Values estimated by a neural network (not calculations):

Calculations on Ba8AsN4 (#166) with ML-r²SCAN+rVV10 yield an estimated band gap of 0.0 eV.
With ML-RPBE, we obtain for a (115)-oriented surface of HfPd15Sn4 (#123) an adsorption energy of OH by RPBE of -0.5 eV.